Q: What does ML-r²SCAN give for orthorhombic CrLiB$_{4}$ (Pmmn)?
A: The cohesive energy (E$_{coh}$) is 5.20 eV/atom.

Q: What does ML-r²SCAN give for IrPt3Ge4 (Pm)?
A: The lowest energy among non-FM spin configurations, referenced to FM is -2 meV per magnetic atom.

Task: estimate the ML-r²SCAN shifted to the HSE06 gap result for tetragonal YIn(AsO$_{4}$)$_{2}$ (I$\bar{4}$m2).
Answer: Δn (long-wavelength limit) 0.109

Q: What does ML-r²SCAN+rVV10 with HSE06 band edges give for a hexagonal GaN(0001)A/NiF$_{2}$(100) heterostructure?
A: The conduction band offset E$_{c}$(GaN) − E$_{c}$(NiF$_{2}$) is -1.90 eV.

Task: estimate the ML-r²SCAN+rVV10 shifted to the HSE06 gap result for tetragonal KTe$_{2}$F$_{5}$ (I4/mcm).
Answer: Abbe coefficient 14.4

Task: estimate the ML-r²SCAN result for TmNi2Al3 (P6/mmm).
Answer: mean ε2 over 800–2500 nm (interband only, no Drude term) 34.9

Q: What does ML-r²SCAN give for orthorhombic SrPdAg$_{2}$In (Imm2)?
A: The ρλ along the worst axis is 17.3 ×10⁻¹⁶ Ω m².

Task: estimate the ML-r²SCAN result for monoclinic BaSc$_{2}$TaN$_{4}$ (P2/m).
Answer: largest principal plasma frequency 4.38 eV